Approximate values from a learned model for materials that may not exist.

Calculations on amorphous SiO2/HfO2 with an oxide layer of 50% Ga and 50% Tm with ML-r2SCAN (remark: a learned potential made the glass; this method failed a lab check; the HfO2 is largely crystalline) yield a threshold voltage shift ΔVth of -0.078 V.
With ML-r2SCAN, we obtain for the amorphous SiO2/HfO2 interface modified by an oxide layer of 75 at.% U and 25 at.% Ta on a cation basis (remark: a learned potential made the glass; this method failed a lab check; the HfO2 is largely crystalline) a threshold voltage shift ΔVth of -0.260 V.
Calculations on the amorphous SiO2/HfO2 interface modified by an oxide layer of 50 at.% Ce and 50 at.% Ga on a cation basis with ML-r2SCAN (remark: a learned potential made the glass; this method failed a lab check; the HfO2 is largely crystalline) yield a threshold voltage shift ΔVth of -0.279 V.
With ML-r2SCAN, we obtain for the amorphous SiO2/HfO2 interface modified by an oxide layer of 50 at.% Ag and 50 at.% Dy on a cation basis (remark: a learned potential made the glass; this method failed a lab check; the HfO2 is largely crystalline) a threshold voltage shift ΔVth of -0.835 V.
Calculations on the amorphous SiO2/HfO2 interface modified by an oxide layer of 50 at.% P and 50 at.% Sc on a cation basis with ML-r2SCAN (remark: a learned potential made the glass; this method failed a lab check; the HfO2 is largely crystalline) yield a threshold voltage shift ΔVth of -0.279 V.
Calculations on amorphous SiO2/HfO2 with an oxide layer of 75% Gd and 25% Sr with ML-r2SCAN (remark: a learned potential made the glass; this method failed a lab check; the HfO2 is largely crystalline) yield a threshold voltage shift ΔVth of -0.671 V.
Calculations on the amorphous SiO2/HfO2 interface modified by an oxide layer of 75 at.% Ti and 25 at.% V on a cation basis with ML-r2SCAN (remark: a learned potential made the glass; this method failed a lab check; the HfO2 is largely crystalline) yield a threshold voltage shift ΔVth of -0.172 V.
With ML-r2SCAN, we obtain for the amorphous SiO2/HfO2 interface modified by an oxide layer of 75 at.% Th and 25 at.% La on a cation basis (remark: a learned potential made the glass; this method failed a lab check; the HfO2 is largely crystalline) a threshold voltage shift ΔVth of -0.457 V.
With ML-r2SCAN, we obtain for the amorphous SiO2/HfO2 interface modified by an oxide layer of 75 at.% Pa and 25 at.% Nb on a cation basis (remark: a learned potential made the glass; this method failed a lab check; the HfO2 is largely crystalline) a threshold voltage shift ΔVth of -0.199 V.
With ML-r2SCAN, we obtain for a stack with Nb oxide between amorphous SiO2 and amorphous HfO2 at a coverage of 10.9×10¹⁴ cations/cm² (remark: a learned potential made the glass; this method failed a lab check; the HfO2 is largely crystalline) a threshold voltage shift ΔVth of -0.238 V.
With ML-r2SCAN, we obtain for the amorphous SiO2/HfO2 interface modified by an oxide layer of 50 at.% Nd and 50 at.% Sc on a cation basis (remark: a learned potential made the glass; this method failed a lab check; the HfO2 is largely crystalline) a threshold voltage shift ΔVth of -0.381 V.
With ML-r2SCAN, we obtain for the amorphous SiO2/HfO2 interface modified by an oxide layer of 75 at.% Ce and 25 at.% Th on a cation basis (remark: a learned potential made the glass; this method failed a lab check; the HfO2 is largely crystalline) a threshold voltage shift ΔVth of -0.470 V.
Calculations on amorphous SiO2/HfO2 with an oxide layer of 50% Sm and 50% Al with ML-r2SCAN (remark: a learned potential made the glass; this method failed a lab check; the HfO2 is largely crystalline) yield a threshold voltage shift ΔVth of -0.253 V.
With ML-r2SCAN, we obtain for the amorphous SiO2/HfO2 interface modified by an oxide layer of 75 at.% V and 25 at.% Li on a cation basis (remark: a learned potential made the glass; this method failed a lab check; the HfO2 is largely crystalline) a threshold voltage shift ΔVth of -0.522 V.
With ML-r2SCAN, we obtain for amorphous SiO2/HfO2 with an oxide layer of 75% Be and 25% Pr (remark: a learned potential made the glass; this method failed a lab check; the HfO2 is largely crystalline) a threshold voltage shift ΔVth of -0.154 V.
Calculations on the amorphous SiO2/HfO2 interface modified by an oxide layer of 50 at.% Be and 50 at.% Gd on a cation basis with ML-r2SCAN (remark: a learned potential made the glass; this method failed a lab check; the HfO2 is largely crystalline) yield a threshold voltage shift ΔVth of -0.230 V.